Surrogate-model predictions

α-Al2O3 in No. 167, Al-site Ba adjacent to O-site Cl by ML-HSE06 => binding energy for (Ba_Al-Cl_O)⁺ from Ba_Al⁰ + Cl_O⁺ (positive means attraction) 1.02 eV
wurtzite GaN, Ga-site Mn adjacent to Na at an interstitial site by ML-estimated HSE06 => binding energy for (Mn_Ga-Na_i)⁺ from Mn_Ga⁰ + Na_i⁺ (positive means attraction) 0.21 eV
monoclinic ZrO2 in P21/c, C on Zr's site next to Lu on Zr's site by surrogate HSE06 => binding energy for (C_Zr-Lu_Zr)³⁻ from C_Zr²⁻ + Lu_Zr⁻ (positive means attraction) -0.02 eV
alpha-Ge, Sb on a lattice site adjacent to Fe at an interstitial site by surrogate HSE06 => binding energy for EF at the VBM (positive means attraction) -0.28 eV
zinc-blende InP in F-43m, B on In's site next to P on In's site by ML-predicted HSE06 => binding energy for (B_In-P_In)²⁺ from B_In⁰ + P_In²⁺ (positive means attraction) 0.02 eV
ZrHfO4 in No. 7, Hf-site Cu adjacent to Hf-site Na, an ordered alloy by ML-estimated HSE06 => binding energy for neutral pair from neutral constituents (positive means attraction) 1.35 eV
β-Si3N4 in P63/m, Nb on Si's site next to Si on N's site by ML-predicted HSE06 => binding energy for (Nb_Si-Si_N)⁴⁻ from Nb_Si³⁻ + Si_N⁻ (positive means attraction) 0.81 eV
anatase TiO2 in I41/amd, interstitial Fe next to interstitial vanadium (V, which isn't a vacancy) by estimated HSE06 => binding energy for (Fe_i-vanadium_i)²⁺ from Fe_i⁺ + vanadium_i⁺ (positive means attraction) 0.14 eV
wurtzite AlN, Al-site Fe adjacent to Al-site Y by estimated HSE06 => binding energy for (Fe_Al-Y_Al)⁻ from Fe_Al⁻ + Y_Al⁰ (positive means attraction) 0.17 eV
diamond cubic Si in Fd-3m, Sb on Si's site next to interstitial Mn by ML-predicted HSE06 => binding energy for (Sb_Si-Mn_i)⁰ from Sb_Si⁺ + Mn_i⁰ + e⁻ (positive means attraction) 0.2 eV
rhombohedral AlLaO3, La-site Fe adjacent to La-site Ta by ML-predicted HSE06 => binding energy for (Fe_La-Ta_La)²⁺ from Fe_La⁰ + Ta_La²⁺ (positive means attraction) 0.3 eV
2H-WSe2 in P63/mmc, Ti on W's site next to interstitial Se by estimated HSE06 => binding energy for (Ti_W-Se_i)⁻ from Ti_W⁻ + Se_i⁰ (positive means attraction) 0.3 eV
zircon (ZrSiO4), Si-site Al adjacent to O-site S by surrogate HSE06 => binding energy for (Al_Si-S_O)⁺ from Al_Si⁻ + S_O²⁺ (positive means attraction) 1.31 eV
rutile SnO2 in P42/mnm, In on Sn's site next to Si on O's site by estimated HSE06 => binding energy for (In_Sn-Si_O)⁰ from In_Sn⁻ + Si_O⁺ (positive means attraction) 1.07 eV
3C-SiC, C-site Cl adjacent to Si-site P by ML-predicted HSE06 => binding energy for neutral pair from neutral constituents (positive means attraction) 0.87 eV
HfO2 in No. 29, Hf-site Lu adjacent to Mn at an interstitial site by ML-estimated HSE06 => binding energy for neutral pair from neutral constituents (positive means attraction) 3.47 eV
CaF2 in No. 225, F-site S adjacent to Ca-site Y by ML-HSE06 => binding energy for (S_F-Y_Ca)⁺ from S_F⁰ + Y_Ca⁺ (positive means attraction) 0.31 eV
cubic ZnS, S-site F adjacent to a vacancy on the Zn sublattice by ML-predicted HSE06 => binding energy for EF at midgap (positive means attraction) 1.81 eV
wurtzite ZnO in P63mc, Si on O's site next to Te on O's site by ML-HSE06 => binding energy for (Si_O-Te_O)⁰ from Si_O⁰ + Te_O⁰ (positive means attraction) 0.57 eV
cubic diamond (C), H at an interstitial site adjacent to Na at an interstitial site by estimated HSE06 => binding energy for (H_i-Na_i)⁺ from H_i⁰ + Na_i⁺ (positive means attraction) 0.48 eV
sinoite (Si2N2O), O-site C adjacent to Si-site Mn by surrogate HSE06 => binding energy for (C_O-Mn_Si)²⁺ from C_O⁺ + Mn_Si⁺ (positive means attraction) 0.39 eV
ZnGaInO4 in No. 10, In-site Ge adjacent to In-site P, an ordered alloy by surrogate HSE06 => binding energy for (Ge_In-P_In)⁺ from Ge_In⁺ + P_In⁰ (positive means attraction) 0.2 eV
cubic CdTe, H at an interstitial site adjacent to Mn at an interstitial site by estimated HSE06 => binding energy for neutral pair from neutral constituents (positive means attraction) 1.14 eV
α-quartz GeO2, O-site F adjacent to N at an interstitial site by ML-estimated HSE06 => binding energy for (F_O-N_i)⁰ from F_O⁺ + N_i⁻ (positive means attraction) 2.69 eV
CuAu-I ordered InGaAs2 in P-4m2, Te on As's site next to interstitial Cr, an ordered alloy by ML-predicted HSE06 => binding energy for (Te_As-Cr_i)²⁺ from Te_As⁺ + Cr_i⁺ (positive means attraction) -0.26 eV
beta-Ga2O3, Ga-site P adjacent to Ga-site Zn by ML-estimated HSE06 => binding energy for (P_Ga-Zn_Ga)⁺ from P_Ga²⁺ + Zn_Ga⁻ (positive means attraction) 1.02 eV
zinc-blende GaP in F-43m, Zn on Ga's site next to Zn on Ga's site by estimated HSE06 => binding energy for (Zn_Ga-Zn_Ga)²⁻ from Zn_Ga⁻ + Zn_Ga⁻ (positive means attraction) -0.35 eV
cubic BAs, As-site Br adjacent to Co at an interstitial site by ML-estimated HSE06 => binding energy for (Br_As-Co_i)³⁺ from Br_As²⁺ + Co_i⁺ (positive means attraction) -1.05 eV
bixbyite In2O3 in No. 206, In-site Ga adjacent to In-site Y by ML-estimated HSE06 => binding energy for neutral pair from neutral constituents (positive means attraction) 0.04 eV
2H-MoS2 in P63/mmc, Ni on Mo's site next to Re on Mo's site by surrogate HSE06 => binding energy for (Ni_Mo-Re_Mo)⁺ from Ni_Mo⁰ + Re_Mo⁺ (positive means attraction) -0.04 eV
zircon-type HfSiO4, Si-site C adjacent to the O self-interstitial by ML-predicted HSE06 => binding energy for neutral pair from neutral constituents (positive means attraction) 1.1 eV
alpha-quartz SiO2, Si-site Be adjacent to O-site I by ML-estimated HSE06 => binding energy for (Be_Si-I_O)⁻ from Be_Si²⁻ + I_O⁺ (positive means attraction) 3.78 eV